Estimates, from a fitted model

Columns: ML-estimated fundamental band gap [electron-volts]; ML-estimated formation enthalpy per atom [eV/atom]; ML-estimated volume per atom [Å³]; ML-estimated Debye temperature [K]
Ge0.85Sn0.15Se = 1.0 -0.30 24 210
Ba3Li4Sn2TeS11 = 2.4 -1.3 24 250
ordered Rb0.5K0.5VSe4 = 1.3 -0.77 28 160
AgAlSnS4 = 2.3 -0.75 23 250
Sm5SiAgS10 = 2.4 -1.9 22 280
Sr2TiNiO5 = 2.6 -2.9 12.4 470
Mg1.07Ga1.94O3.91Se0.09 [Fd-3m] = 5.1 -2.5 10.4 600
Gd4Hf(SeO)4 = 1.3 -3.0 19.4 280
LiTmP4O12 = 7.9 -2.8 12.4 470
Ir0.6Ni0.4S2 = 0.53 -0.47 16.3 340
SnH5CI2.5Br0.5N2 = 1.7 -0.32 20 150
PrYbS3 = 1.7 -2.3 23 270
NaLu(WO4)2 = 4.4 -2.7 12.2 320
Cs2Ag0.75Rb0.25BiI2Cl4 [Fm-3m] = 2.4 -1.4 36 140
Ba0.01Sr0.99O = 5.7 -3.1 17.1 420
ScSeClO3 = 4.7 -2.2 16.8 310